# Values estimated by a neural network for materials that may not exist

According to an ML model of a dielectric-dependent hybrid + SOC, the CaZr0.5Ge0.5O3–AgTaO3 heterointerface on K0.5Ag0.5TaO3(001) (remark: this method failed a lab check) has an E_v(CaZr0.5Ge0.5O3) - E_v(AgTaO3) of -1.1 eV.
At the ML model of a dielectric-dependent hybrid + SOC level, the AgTa0.75Nb0.25O3–SrGeO3 heterointerface on BaTi0.75Ge0.25O3(001) (remark: this method failed a lab check) shows an E_v(AgTa0.75Nb0.25O3) - E_v(SrGeO3) of 0.3 eV.
At the ML model of a dielectric-dependent hybrid + SOC level, the Ba0.5Pb0.5HfO3–KNbO3 heterointerface on PbSnO3(001) (remark: this method failed a lab check) shows an E_v(Ba0.5Pb0.5HfO3) - E_v(KNbO3) of 0.3 eV.
At the ML model of a dielectric-dependent hybrid + SOC level, the Sr0.5Pb0.5Zr0.75Sn0.25O3–SrHf0.75Ti0.25O3 heterointerface on BiInO3(001) (remark: this method failed a lab check) shows an E_v(Sr0.5Pb0.5Zr0.75Sn0.25O3) - E_v(SrHf0.75Ti0.25O3) of 0.9 eV.
At the ML model of a dielectric-dependent hybrid + SOC level, the CaSnO3–PbZr0.5Sn0.5O3 heterointerface on Ba0.5Sr0.5HfO3(001) (remark: this method failed a lab check) shows an E_v(CaSnO3) - E_v(PbZr0.5Sn0.5O3) of -1.2 eV.
According to an ML model of a dielectric-dependent hybrid + SOC, the PbTiO3–PbHf0.25Ge0.75O3 heterointerface on CaTiO3(001) (remark: this method failed a lab check) has an E_v(PbTiO3) - E_v(PbHf0.25Ge0.75O3) of 0.4 eV.
At the ML model of a dielectric-dependent hybrid + SOC level, BaZr0.5Ti0.5O3/Sr0.5Ca0.5Hf0.25Sn0.75O3 on NaSbO3(001) (remark: this method failed a lab check) shows an E_v(BaZr0.5Ti0.5O3) - E_v(Sr0.5Ca0.5Hf0.25Sn0.75O3) of 0.7 eV.
At the ML model of a dielectric-dependent hybrid + SOC level, the LaScO3–KNb0.5Sb0.5O3 heterointerface on Sr0.5Pb0.5ZrO3(001) (remark: this method failed a lab check) shows an E_v(LaScO3) - E_v(KNb0.5Sb0.5O3) of 0.1 eV.
At the ML model of a dielectric-dependent hybrid + SOC level, the Na0.5Ag0.5TaO3–BaZr0.5Ge0.5O3 heterointerface on KTa0.75Nb0.25O3(001) (remark: this method failed a lab check) shows an E_v(Na0.5Ag0.5TaO3) - E_v(BaZr0.5Ge0.5O3) of 0.6 eV.
At the ML model of a dielectric-dependent hybrid + SOC level, BaSnO3/PbHf0.5Sn0.5O3 on SrZr0.5Ti0.5O3(001) (remark: this method failed a lab check) shows an E_v(BaSnO3) - E_v(PbHf0.5Sn0.5O3) of -1.3 eV.
According to an ML model of a dielectric-dependent hybrid + SOC, the NaSbO3–CaSnO3 heterointerface on KTaO3(001) (remark: this method failed a lab check) has an E_v(NaSbO3) - E_v(CaSnO3) of 0.1 eV.
According to an ML model of a dielectric-dependent hybrid + SOC, the β-Al0.75In0.5Ga0.75O3–β-Al0.75In0.25GaO3 heterointerface on β-Al0.5In0.25Ga1.25O3(010) (remark: this method failed a lab check) has an E_v(β-Al0.75In0.5Ga0.75O3) - E_v(β-Al0.75In0.25GaO3) of 0.0 eV.